Surrogate-model predictions for real and hypothetical materials (not simulated directly)

We ran ML-r2SCAN+rVV10, quasi-harmonic to first order on CuIn₂SbS₂ (space group No. 119) and found that its r²SCAN orientation-averaged coefficient of linear thermal expansion at 300 K is 8 ppm/°C.